Estimated by a model fitted to DFT

formula, space group, case, method, result
Si2N2O, Cmc21, As on Si's site next to N on O's site, estimated HSE06, binding energy at E_F = the valence band's top 0.19 eV
monoclinic HfO2, -, Ag_Hf substitutional defect adjacent to Ti occupying one Hf site, ML-estimated HSE06, binding energy for all-neutral constituents 0.32 eV
β-Si3N4, -, Mg_Si substitution next to Na at a Si site, ML-HSE06, binding energy for all-neutral constituents 1.97 eV
zinc-blende BAs, -, missing As atom next to a Li_i interstitial, ML-predicted HSE06, pair binding energy for a Fermi level at the valence band's top 0.48 eV
HfZrO4, Pc, "La on the Hf sublattice directly beside In at a site normally held by Hf, an ordered alloy", ML-estimated HSE06, binding energy (positive if they attract) (In_Hf(+1) + La_Hf(+1) → In_Hf–La_Hf(+2)) 0.83 eV
wurtzite ZnO, P63mc, nearest-neighbor pair of Mo replacing a Zn atom and Cu on the Zn site, ML-predicted HSE06, binding energy of the pair in charge state 0 0.57 eV
wurtzite GaN, -, one Li atom in an interstitial position as a nearest neighbour of I substituting for N, ML-predicted HSE06, "energy lowering upon pairing, I_N(+2) + Li_i(+1) → I_N–Li_i(+3) -0.67 eV"
4H-SiC, -, complex of Be replacing a C atom and O replacing a C atom, ML-predicted HSE06, reaction energy gain for Be_C(0) + O_C(+2) → Be_C–O_C(+2) 0.83 eV
zinc-blende ZnTe, -, Sn occupying one Zn site adjacent to an interstitial H atom, surrogate HSE06, binding energy (positive if they attract) (Sn_Zn(0) + H_i(+1) → Sn_Zn–H_i(+1)) 0.93 eV
rock-salt MgO, -, Ti_Mg-Y_Mg complex, estimated HSE06, complex binding energy for total charge -1 0.6 eV
α-quartz SiO2, -, F_O-Li_Si pair, ML-estimated HSE06, binding energy (Fermi level at the valence band's top) 1.37 eV
anatase TiO2, "I41/amd, no. 141", complex formed by Ge incorporated on the Ti sublattice and an interstitial vanadium atom, ML-HSE06, "pair binding energy (Ge_Ti^0 + vanadium_i^+2 → (Ge_Ti–vanadium_i)^+2, positive = bound) 0.17 eV"
cubic GaAs, -, nearest-neighbour pair of the Co_i defect and the H interstitial, ML-predicted HSE06, "binding energy, neutral complex from neutral partners 1.75 eV"
zinc-blende ZnS, -, Sc on Zn's site next to interstitial Co, ML-HSE06, binding energy evaluated at mid-gap -0.28 eV
cubic Y2O3, Ia-3, Sr substituting for Y as a nearest neighbour of the Si_Y substitutional defect, ML-estimated HSE06, E_B (neutral) 4.99 eV
"SiGe, ordered as zinc blende (the real alloy is random)", -, nearest-neighbour configuration of a single C atom replacing Si and a single C atom replacing Ge, estimated HSE06, Fermi-level-dependent binding energy at mid-gap -0.69 eV
m-ZrO2, -, complex of a W_Zr substitution and a Na atom at an interstitial site, surrogate HSE06, "energy lowering upon pairing, W_Zr(+2) + Na_i(+1) → W_Zr–Na_i(+3) -0.11 eV"
corundum (Al2O3), -, Ag_Al-Be_Al complex, estimated HSE06, "complex binding energy, Ag_Al(-2) + Be_Al(-1) → Ag_Al–Be_Al(-3) -0.67 eV"
rhombohedral LaAlO3, -, complex of substitutional Sc on the Al sublattice and a Si_La substitution, ML-predicted HSE06, binding energy for all-neutral constituents 0.38 eV
zinc-blende CdTe, F-43m, complex of Ti substituting for Cd and the Cd vacancy, ML-HSE06, pair binding energy (Ti_Cd(+1) + v_Cd(-2) → Ti_Cd–v_Cd(-1)) 0.66 eV
monoclinic Ga2O3, -, Cl_O-Li_Ga pair, estimated HSE06, energy gain upon Cl_O(+1) + Li_Ga(-2) → Cl_O–Li_Ga(-1) 1.67 eV
bulk 2H-WS2, -, Li on W's site next to a vacancy of W, ML-HSE06, binding energy (positive if they attract) (Fermi level at mid-gap) 1.5 eV
rutile SnO2, -, first-neighbour pair formed by Lu at a site normally held by Sn and a single C atom replacing O, ML-predicted HSE06, pair binding energy for a Fermi level at the valence band's top 2.58 eV
CaF2, Fm-3m, interstitial H beside a Zr_Ca substitution, surrogate HSE06, binding energy with pair and constituents neutral 3.38 eV